ML-r2SCAN gives In2CdCu2S5 [Cm] an isotopically pure average lattice thermal conductivity at 300 K (r2SCAN, BTE) of 6 W/(m K). ML-r²SCAN+rVV10 predicts that amorphous Si67K33 oxynitride with 12% N (remark: a learned potential made the glass) has a volumetric mass density of 2.4 g cm⁻³. ML-r2SCAN gives VNi3 on Ga2AsP(001) an interface energy per unit area of 0.8 J/m^2. ML-r2SCAN predicts that Ga12SrO19 [P63mc] has an electron band mass of 0.3 m0. ML-r2SCAN predicts that the (1 0 0) surface of MoCu2AgSe4 [P-42m] (from the bulk band edges) has an ionization potential (IP) of 4.6 eV. ML-r2SCAN predicts that the (130) surface of K4CuAlS4 [I222] has a surface formation energy of 0.3 J/m^2. ML-r²SCAN+rVV10 with HSE06 band edges gives Au(111)/single-layer SnSe (remark: this method failed a lab check) an n-type SBH of 1.0 eV. ML-r2SCAN gives LaNi3Zn2 [P6/mmm] a formation energy per atom of -0.3 eV atom⁻¹. ML-r2SCAN predicts that the interface between crystalline NiSr and a-Al2O3 (remark: a learned potential made the glass) has an unrelaxed interfacial separation energy per unit area of 2.5 J/m^2. ML-r2SCAN gives the (1 0 1) surface of Tc7Re7CoHf2B9 [Pmma] a surface formation energy of 3.0 J/m^2. ML-r²SCAN with HSE06's shift gives amorphous Ge17Ga4Se79 (remark: a learned potential made the glass; this method failed a lab check) a predicted Tauc gap of 1.6 eV. ML-r²SCAN+rVV10 with HSE06 band edges predicts that the interface between Cu(001) and bixbyite-type Sc2O3(110) has an n-type SBH of 2.2 eV. ML-r2SCAN predicts that the (2 0 -1) surface of MoBa13As6O8 [C2/m] has a surface formation energy of 0.5 J/m^2. ML-r2SCAN predicts that Nb2SrNaO6F [I-4m2] has a static dielectric constant ε0 of 53. an ML model of a dielectric-dependent hybrid+SOC predicts that PbSnO3/SrHfxSn1−xO3 (x = 0.75) (substrate: Sr0.5Pb0.5SnO3(001)) (remark: this method failed a lab check) has a VBO (PbSnO3 − SrHf0.75Sn0.25O3) of 1.1 eV. ML-r2SCAN gives ZrKS2F [P21/m] a formation energy per atom of -2.4 eV atom⁻¹. ML-HSE06 gives Al replacing Be in ordered BeSi0.5Sn0.5P2 [I-42m] (remark: further charges may be stable) an ε(0/+) − Ev of 1.4 eV. ML-r²SCAN+U predicts that TlMoCaO5 [C2/c] has an electron band mass of 2.4 m0. ML-r²SCAN+rVV10 with HSE06 band edges gives monolayer PdS2 on Ga(010) (remark: this method failed a lab check) an n-type SBH of 0.6 eV. ML-HSE06 predicts that Gd2GeO5 [P21/c] has an ε_inf of 3.6. ML-r2SCAN gives RhPd7 [Fm-3m] a shear modulus μ of 62 GPa. ML-r²SCAN+rVV10 gives Fr4MnSi4Au2 [Cmmm] a shear modulus μ of 10 GPa. ML-HSE06 predicts that ThSrNa2Se4 [P2/m] has a predicted band gap of 2.7 eV. ML-r²SCAN with HSE06 band edges predicts that F replacing O in Ag2SrO2 [I41/amd] (remark: further charges may be stable) has an ε(−/0) − Ev of 2.2 eV.